Surrogate-model predictions

| crystal | functional | remark | work of separation W_sep [J m⁻²] |
|---|---|---|---|
| hexagonal Ni₃N(101̄1)/orthorhombic Y₃Ge₅(011) junction | ML-r2SCAN+rVV10 | - | 3.19 |
| orthorhombic SrBi₂Ta₂O₉(100)/tetragonal BaCu₂O₂(001) junction | ML-r2SCAN+rVV10 | - | 1.41 |
| orthorhombic TaNi₃(001)/monoclinic Ta₂Se₃(101̄) junction | ML-r2SCAN+rVV10 | - | 1.7 |
| Ca(111)–Al₂O₃(100) (β-gallia type) interface | ML-r2SCAN+rVV10 | this method failed a lab check: a work of adhesion's change between two substrates | 0.45 |